# Values estimated by a neural network for known or invented materials

ML-r2SCAN+rVV10 with HSE06 band edges run on Ru (10-11)/WSSe monolayer (S side down) junction (remark: this method failed a lab check) finished: n-SBH = 0.74 eV
ML-r2SCAN0 run on Mg7Si7Sb12P2 (I-42d) finished: estimated energy band gap = 2.30 eV
ML-r2SCAN+rVV10 with HSE06 band edges run on BP (110) contacted by hexagonal NbN (10-10) (remark: this method failed a lab check) finished: n-SBH = 0.95 eV
ML-r2SCAN with HSE06 band edges run on Rb2Pb4O7 (P-1), N on O's site (remark: further charges may be stable) finished: (0/+) level relative to the valence band maximum = 0.76 eV
ML-r2SCAN meta-GGA run on MgRh3 (Imm2) finished: plasma energy ħω_p = 5.60 eV
ML-r2SCAN with HSE06 band edges run on WRh3/BAs (001) interface (remark: this method failed a lab check) finished: n-SBH = 1.41 eV
ML-r2SCAN with HSE06 band edges run on Sc3Si5/AlN (10-10) interface (remark: this method failed a lab check) finished: n-SBH = 2.30 eV
ML-r2SCAN meta-GGA run on niobium (P63/mmc), dilute Mo dopant finished: solution energy relative to the elemental solute = -0.08 eV
ML-r2SCAN meta-GGA run on Fe3V4 (Immm) finished: heat of formation = -0.04 eV/atom
ML-r2SCAN+rVV10 run on melt-quenched amorphous Sb23Ge13Se64 (remark: a learned potential made the glass) finished: modulus of elasticity = 16.9 GPa
ML-r2SCAN+rVV10 run on Ni (111)/MoSi2N4 monolayer junction finished: unrelaxed work of separation W_sep = 0.52 J m-2
ML-DFT (PBEsol) run on LuNbC2 (R-3m) finished: estimated energy band gap = 0.00 eV
ML-HSE06 hybrid DFT run on TlBiF4 (I41/amd), (101) surface, from the bulk band edges finished: ionisation energy = 6.83 eV
ML-r2SCAN meta-GGA run on amorphous SiO2/HfO2 interface modified by an oxide layer of 50 at.% Sr and 50 at.% Lu on a cation basis (remark: a learned potential made the glass; this method failed a lab check; the HfO2 is largely crystalline) finished: threshold voltage shift = -0.745 V
ML-r2SCAN meta-GGA run on Sr2AgSbO6 (I4/m) (remark: without LO-TO splitting) finished: highest Γ-point phonon frequency = 688 cm-1
ML-HSE06 hybrid DFT run on C6H12N2S3 (P-1) finished: estimated energy band gap = 4.00 eV
ML-r2SCAN meta-GGA run on (11-21)-oriented BaPd2Zn3 surface (P6/mmm) finished: CO adsorption energy (r2SCAN) = -1.01 eV
ML-r2SCAN meta-GGA run on CaAl11 (I41/amd) finished: plasma energy ħω_p = 5.91 eV
ML-r2SCAN meta-GGA run on palladium tetrafluoride (Pmc21), temperature: 300 K finished: lattice contribution to thermal conductivity in the isotopically pure limit = 3.6 W/(m·K)
ML-r2SCAN meta-GGA run on (001)-oriented C16H26N2O7 surface (P1) finished: specific surface energy = 0.08 J m-2
ML-HSE06 hybrid DFT run on Cs3Y6Sb2AsTe6 (P-31m) finished: estimated energy band gap = 0.78 eV
ML-r2SCAN+rVV10 with HSE06 band edges run on AlP (111)B grown on BaSnO3 (100) finished: VBM of AlP relative to BaSnO3 = 1.79 eV
ML-r2SCAN meta-GGA run on (01-12)-oriented Fe5Ge4N3 surface (R-3m) finished: work function = 4.49 eV
ML-r2SCAN+rVV10 run on Ta3SeBr7 (P3m1) finished: heat of formation = -1.05 eV/atom
ML-r2SCAN+rVV10 with HSE06 band edges run on Pm-3m LiTl(110) on C2/m As2Te3(001) (remark: this method failed a lab check) finished: n-SBH = 0.08 eV
ML-r2SCAN with HSE06 band edges run on LaZn/Si (001) interface (remark: this method failed a lab check) finished: n-SBH = 0.14 eV
ML-r2SCAN+D3 run on melt-quenched amorphous Ge54Sb13Te33 (remark: a learned potential made the glass) finished: energy of formation = 0.05 eV/atom
ML-DD-RSH-CAM run on Ge2SiSb3 (C2/m), germanium-on-antimony antisite (Ge_Sb) (remark: further charges may be stable) finished: (0/+) level relative to the valence band maximum = 0.01 eV
ML-r2SCAN meta-GGA run on LiZrCuAgF9 (C2221) finished: CBM effective mass = 6.8 m0
ML-r2SCAN+rVV10 run on selenium (P63/mmc), dilute Si dopant finished: solution energy relative to the elemental solute = -0.27 eV
ML-PBEsol with spin–orbit coupling run on Y2MgSb4 (P-4m2) finished: electrical resistivity at 300 K = 27.8 uOhm cm
ML-r2SCAN meta-GGA run on (0001)-oriented Ni2ZrSb surface (P63/mmc) finished: specific surface energy = 1.83 J m-2